At the ML-r2SCAN level, hexagonal CaFe₄Pt₂ [P6̄m2] shows an imaginary part of the dielectric constant due to interband transitions at 0.75 eV of 46.6.
At the ML-r2SCAN level, Ag2RhIn2 [Pmmn] shows an imaginary part of the dielectric constant due to interband transitions at 0.75 eV of 38.8.
At the ML-r2SCAN level, tetragonal HfZnIn₇Cu₄Au [P4mm] shows an imaginary part of the dielectric constant due to interband transitions at 0.75 eV of 66.
According to ML-r2SCAN, monoclinic Ca₂InSiAg₃Au₁₄ [Pm] has an imaginary part of the dielectric constant due to interband transitions at 0.75 eV of 67.
According to ML-r2SCAN, orthorhombic Ba₃Cu₃Zn₈ [Immm] has an imaginary part of the dielectric constant due to interband transitions at 0.75 eV of 45.0.
According to ML-r2SCAN, orthorhombic Zr₂Zn₃Cu₂₀Pt₁₃ [Fmmm] has an imaginary part of the dielectric constant due to interband transitions at 0.75 eV of 62.
According to ML-r2SCAN+rVV10, rhombohedral AgAuBi₆ [R3̄] has an imaginary part of the dielectric constant due to interband transitions at 0.75 eV of 100.
According to ML-r2SCAN, monoclinic Ni₂Al₅Zn₂ [Cm] has an imaginary part of the dielectric constant due to interband transitions at 0.75 eV of 43.0.